Estimates, from a fitted model

# ML-estimated E_g [electron-volts]; ML-estimated electronic dielectric constant; ML-estimated total thermal conductivity [W/(m K)]; ML-estimated Debye temperature [K]
Tl2CeAs2S7: 1.85 6.3 0.65 185
Na6Rb4S5: 2.94 3.31 2.10 263
Ba3Ag2(GeS4)2: 2.72 5.5 0.66 238
GaAs0.24P0.76: 2.13 9.4 25.2 412
Ba4TeAs2: 1.05 8.3 0.68 168
Zn0.94Ca0.06O: 3.27 3.70 11.2 409
CdPrKSe3: 2.44 5.5 1.06 184
CrC6S6: 2.52 4.15 3.74 220
H4Pb3C4N4O4: 3.66 4.09 1.24 233
Cu3Sb6S10Cl: 1.35 10.7 0.83 230
Ga0.25In0.75N (P63mc, No. 186): 1.32 6.4 33.0 429
dysprosium indate: 3.65 3.80 9.1 406
In0.18Ga0.82As (F-43m, No. 216): 1.15 11.3 10.0 315
H1.97F0.03: 13.73 1.73 3.47 134
Ba0.94Sr0.06O: 4.21 3.82 1.46 287
TaRb7N4: 1.47 4.18 1.02 162
Mo6Ba2K6S3O29: 3.68 3.04 1.51 271
Mo0.26W0.74S1.69Se0.31: 1.95 11.7 41.4 272
HfNiHo2O6: 3.46 4.20 2.64 433
CuTbEuTe3: 1.16 9.3 1.09 180
SnRb5GeCl9: 3.65 2.89 0.387 159
Mo0.9O3W0.1 (Pnma, No. 62): 2.86 5.5 4.91 394
TlGaSe0.04S1.96: 2.73 6.4 0.80 185
Sb1.8Bi0.2Se3: 1.02 16.6 0.72 175
InAs0.72P0.28 (F-43m, No. 216): 0.61 11.3 13.7 255
GaTe0.2Se0.8: 1.86 7.6 7.4 206
N1.84In0.16: 4.42 2.74 2.37 199
Sn3Sr3H3N7: 2.26 5.0 3.49 398
Si0.58Ge0.42Se2: 2.34 6.1 2.05 200
Te2I3OF13: 3.03 2.77 0.70 154
Ta2MgK2O7: 4.20 3.59 2.04 433
K6Ta0.26Nb3.74S25: 1.96 5.1 1.16 221